# Surrogate-model predictions for possibly hypothetical materials (not simulated directly)

ML-revTPSS run on Ag₂BeSiS₄ (Cmmm) finished: heat of formation = -0.51 eV per atom
ML-DFT-PBEsol run on Ti4Al16VZn3 (P-6m2) finished: heat of formation = -0.27 eV per atom